These calculated values have been blurred a little, so none is exact

Task: estimate the approximate r2SCAN result for Mn migration by the interstitial mechanism in SrTiO3 (I4/mcm) (tetragonal, charge +2, unpaired electrons: 3) (remark: If the spin changes on the way, to 5 unpaired electrons, the barrier in r2SCAN in the smaller cell could be as low as 1.53 eV).
Answer: energy barrier for three-dimensional migration 1.8 eV